These notes report only estimates from a machine-learned model of what the named methods would give, not calculations or measurements. Some random noise has been added.

Next is CoAl(110) on Mo-terminated A15-structured Mo3Si(001) with 0.75 ML of F between them (remark: this method has passed no lab check, and failed one on pairs that react), where ML-estimated r2SCAN+rVV10 puts the work of separation at 1.2 J m⁻².
ML-estimated r²SCAN puts the relaxed separation work (lower of the values for leaving the impurity on the film or on the substrate) for K(110) in contact with Hf-terminated aluminium diboride-structured HfB2(0001) across an interface containing F at an areal density of 6.3 nm^-2 (remark: not checked against measurements) at 0.6 J m⁻².
Note on the Cu(001)/rock salt-structured ZrN(001) boundary decorated with 8.4 atoms/nm² of C (remark: not checked against measurements): relaxed separation energy per unit area with ML-estimated r²SCAN is 1.3 J m⁻².
The impurity-modified work of separation for the Tl(0001)/rutile-structured MgF2(101) boundary decorated with 9.8e14 atoms/cm² of F (remark: this method failed a lab check: a work of adhesion's change between two substrates), according to ML-estimated r2SCAN+rVV10, is about 0.7 J m⁻².
As for the Pt(001)/In2O3(0001) (corundum type) boundary decorated with Al at an areal density of 3.2 nm^-2 (remark: this method failed a lab check: a work of adhesion's change between two substrates), the work of separation after relaxation with ML-estimated r2SCAN+rVV10 comes out at 3.2 J m⁻².
ML-estimated r²SCAN puts the relaxed separation work for In(101) on β-YF3-structured YF3(111) with Cl at 14.3 atoms per nm² where the two meet (remark: not checked against measurements) at 0.12 J m⁻².
